A fitted model's guesses for real and hypothetical materials (not calculations):

C7H10O5 (P2_1) was studied in ML-r2SCAN, where its hole effective mass equals 9.9 m_0.
Bi4Sc5Te (I4/m) was studied in ML-PBEsol with spin–orbit coupling, where its resistivity ρ at 300 K equals 25.1 μΩ·cm.
AgDyP4O12 (Pmn21) was studied in ML-r2SCAN, where its ε_inf equals 2.75.
Within ML-r2SCAN, VSn3Zr12O32 (I-42m) is found to have an electron band mass of 6.9 m_0.